Ba2Mg15Ag2 [R-3m, no. 166] | ML-r²SCAN | formation energy: -0.07 eV per atom
amorphous SiO2/HfO2 stack with an oxide layer whose cations are 50% aluminum and 50% holmium | ML-r²SCAN (remark: a learned potential made the glass; this method failed a lab check; the HfO2 is largely crystalline) | threshold shift: -0.152 V
Sc2ZnO4 [Ama2, no. 40], (100) face, from the bulk band edges | ML-HSE06 | ionization energy: 6.88 eV
amorphous Ca0.6Si0.4O1.2N0.13 on GaN | ML-r2SCAN with hybrid band edges (remark: a learned potential made the glass; this method failed a lab check) | electron barrier: 2.22 eV
C6H21Cl3B2 [R32, no. 155] | ML-r2SCAN+rVV10 | electron effective mass: 1.03 electron masses
CuGaTeSe [Pmm2, no. 25] | ML-PBEsol + spin-orbit coupling | phonon-limited resistivity at 300 K: 40.6 μΩ cm
GeTe2 [I-42d, no. 122], Ge–Te exchange defect, charge: 0 | ML-r2SCAN+rVV10 | energy to exchange two nearby atoms: 1.67 eV
AlIr4Ni2Ge [P4/mmm] | ML-r²SCAN | shear modulus: 113 GPa
amorphous Ge0.4Hf0.38Si0.22O2 | ML-r2SCAN+rVV10 (remark: a learned potential made the glass) | formation energy: -2.70 eV/atom
Ca4ZnO5 [P213] | ML-HSE06 | predicted band gap: 4.22 eV
Cu2ZnMnTe4 [I-42m] | ML-HSE06+D3 (remark: without LO-TO splitting) | highest zone-center phonon: 219 cm⁻¹
Dy3CuGeSe7 [P6_3, no. 173], Mn incorporated on the Cu sublattice, at the chemical potential limit most favorable to the defect | ML-r2SCAN with HSE06 band edges (remark: further charges may be stable) | formation energy with Fermi level in mid gap: 0.62 eV
RbGaICl2O2F3 [Fm-3m, no. 225] | ML-HSE06 | predicted band gap: 4.43 eV
ScBe5Te4IrSe2 [P21/c], (001) surface | an ML model of the study of adsorption in HSE06 (starting from r2SCAN's structures) | adsorption energy of O by HSE06: 0.26 eV
Cs5ZrP3 [P21/c], temperature: 300 | ML-r2SCAN+rVV10 | mean lattice thermal conductivity with one isotope of each element at 300 K by the Boltzmann equation in r2SCAN: 0.35 W/(m K)
amorphous Sb17Ge7Si47Te29 | an ML model of a learned potential | density: 4.55 g/cm³